Crystal	Theory	Remark	Result
junction between β-Al0.5In0.25Ga1.25O3 and β-Al0.75Ga1.25O3, (001) orientation, at the in-plane lattice constant of β-Al1.5Ga0.5O3	an ML model of a dielectric-dependent hybrid+SOC	this method failed a lab check	barrier height for electrons going from β-Al0.5In0.25Ga1.25O3 to β-Al0.75Ga1.25O3 0.59 eV
junction between β-AlGaO3 and β-Al1.5Sc0.5O3, (010) orientation, at the in-plane lattice constant of β-Ga2O3	an ML model of a dielectric-dependent hybrid+SOC	this method failed a lab check	barrier height for electrons going from β-AlGaO3 to β-Al1.5Sc0.5O3 0.75 eV
β-In0.25Ga1.75O3/β-Al1.25Ga0.75O3 on β-Al0.75In0.25GaO3(010)	an ML model of a dielectric-dependent hybrid+SOC	this method failed a lab check	barrier height for electrons going from β-In0.25Ga1.75O3 to β-Al1.25Ga0.75O3 1.53 eV
junction between Ba0.5Pb0.5TiO3 and NaTaO3, (001) orientation, at the in-plane lattice constant of LaScO3	an ML model of a dielectric-dependent hybrid+SOC	this method failed a lab check	barrier height for electrons going from Ba0.5Pb0.5TiO3 to NaTaO3 0.54 eV
junction between PbSn0.25Ti0.75O3 and LaSc0.25Lu0.75O3, (001) orientation, at the in-plane lattice constant of BiSc0.75In0.25O3	an ML model of a dielectric-dependent hybrid+SOC	this method failed a lab check	barrier height for electrons going from PbSn0.25Ti0.75O3 to LaSc0.25Lu0.75O3 3.46 eV
junction between Ca0.5Pb0.5HfO3 and PbHfO3, (001) orientation, at the in-plane lattice constant of PbHfO3	an ML model of a dielectric-dependent hybrid+SOC	this method failed a lab check	barrier height for electrons going from Ca0.5Pb0.5HfO3 to PbHfO3 -1.09 eV
junction between Ca0.5Pb0.5Zr0.25Hf0.75O3 and SrZrO3, (001) orientation, at the in-plane lattice constant of BaZrO3	an ML model of a dielectric-dependent hybrid+SOC	this method failed a lab check	barrier height for electrons going from Ca0.5Pb0.5Zr0.25Hf0.75O3 to SrZrO3 0.12 eV
junction between β-Al1.5Ga0.5O3 and β-Ga2O3, (−201) orientation, at the in-plane lattice constant of β-In0.5Ga1.5O3	an ML model of a dielectric-dependent hybrid+SOC	this method failed a lab check	barrier height for electrons going from β-Al1.5Ga0.5O3 to β-Ga2O3 -1.16 eV
β-Ga2O3/β-AlIn0.25Ga0.75O3 on β-Al0.25Ga1.75O3(001)	an ML model of a dielectric-dependent hybrid+SOC	this method failed a lab check	barrier height for electrons going from β-Ga2O3 to β-AlIn0.25Ga0.75O3 0.52 eV
Sr0.5Ca0.5SnO3/AgTaO3 on PrScO3(001)	an ML model of a dielectric-dependent hybrid+SOC	this method failed a lab check	barrier height for electrons going from Sr0.5Ca0.5SnO3 to AgTaO3 -0.09 eV
SrSnO3/Ba0.5Pb0.5Hf0.5Ti0.5O3 on Ba0.5Pb0.5HfO3(001)	an ML model of a dielectric-dependent hybrid+SOC	this method failed a lab check	barrier height for electrons going from SrSnO3 to Ba0.5Pb0.5Hf0.5Ti0.5O3 0.73 eV
KTaO3/SrHfO3 on CaSnO3(001)	an ML model of a dielectric-dependent hybrid+SOC	this method failed a lab check	barrier height for electrons going from KTaO3 to SrHfO3 2.37 eV
KTa0.75Nb0.25O3/LaAl0.25Sc0.75O3 on AgTaO3(001)	an ML model of a dielectric-dependent hybrid+SOC	this method failed a lab check	barrier height for electrons going from KTa0.75Nb0.25O3 to LaAl0.25Sc0.75O3 2.99 eV
junction between SrHfO3 and SrSnO3, (001) orientation, at the in-plane lattice constant of PrScO3	an ML model of a dielectric-dependent hybrid+SOC	this method failed a lab check	barrier height for electrons going from SrHfO3 to SrSnO3 -2.24 eV
junction between NaTaO3 and SrSnO3, (001) orientation, at the in-plane lattice constant of LaAl0.75Ga0.25O3	an ML model of a dielectric-dependent hybrid+SOC	this method failed a lab check	barrier height for electrons going from NaTaO3 to SrSnO3 0.13 eV
junction between SrZr0.5Ti0.5O3 and Ca0.5Pb0.5SnO3, (001) orientation, at the in-plane lattice constant of KSbO3	an ML model of a dielectric-dependent hybrid+SOC	this method failed a lab check	barrier height for electrons going from SrZr0.5Ti0.5O3 to Ca0.5Pb0.5SnO3 -0.21 eV
junction between β-Al1.5Ga0.5O3 and β-Al0.75In0.25GaO3, (010) orientation, at the in-plane lattice constant of β-AlIn0.25Ga0.75O3	an ML model of a dielectric-dependent hybrid+SOC	this method failed a lab check	barrier height for electrons going from β-Al1.5Ga0.5O3 to β-Al0.75In0.25GaO3 -0.99 eV
junction between NaSbO3 and AgTa0.25Sb0.75O3, (001) orientation, at the in-plane lattice constant of KTa0.25Nb0.75O3	an ML model of a dielectric-dependent hybrid+SOC	this method failed a lab check	barrier height for electrons going from NaSbO3 to AgTa0.25Sb0.75O3 0.26 eV
β-AlIn0.5Ga0.5O3/β-AlGaO3 on β-Ga2O3(−201)	an ML model of a dielectric-dependent hybrid+SOC	this method failed a lab check	barrier height for electrons going from β-AlIn0.5Ga0.5O3 to β-AlGaO3 0.54 eV
junction between SrSnO3 and Ba0.5Sr0.5Zr0.75Sn0.25O3, (001) orientation, at the in-plane lattice constant of PrScO3	an ML model of a dielectric-dependent hybrid+SOC	this method failed a lab check	barrier height for electrons going from SrSnO3 to Ba0.5Sr0.5Zr0.75Sn0.25O3 1.87 eV
junction between NaSbO3 and Sr0.5Pb0.5SnO3, (001) orientation, at the in-plane lattice constant of SrTiO3	an ML model of a dielectric-dependent hybrid+SOC	this method failed a lab check	barrier height for electrons going from NaSbO3 to Sr0.5Pb0.5SnO3 1.56 eV
β-Al0.75In0.5Ga0.75O3/β-Al0.5Ga1.5O3 on β-AlIn0.25Ga0.75O3(−201)	an ML model of a dielectric-dependent hybrid+SOC	this method failed a lab check	barrier height for electrons going from β-Al0.75In0.5Ga0.75O3 to β-Al0.5Ga1.5O3 0.15 eV
junction between CaTiO3 and PbZrO3, (001) orientation, at the in-plane lattice constant of BaSn0.25Ti0.75O3	an ML model of a dielectric-dependent hybrid+SOC	this method failed a lab check	barrier height for electrons going from CaTiO3 to PbZrO3 0.40 eV
junction between PbZr0.5Sn0.5O3 and LaAl0.25Y0.75O3, (001) orientation, at the in-plane lattice constant of LaSc0.5In0.5O3	an ML model of a dielectric-dependent hybrid+SOC	this method failed a lab check	barrier height for electrons going from PbZr0.5Sn0.5O3 to LaAl0.25Y0.75O3 2.77 eV